Formula	Symmetry	Case	Theory	Remark	Result
NaBrCl6	P21212, No. 18	-	ML-HSE06	-	estimated energy gap 3.3 eV
Ba2BiSbO6	C2/m	Mn on Bi's site, in the growth that favours it most	ML-r²SCAN with HSE06 band edges	further charges may be stable	defect formation energy at mid-gap 0.2 eV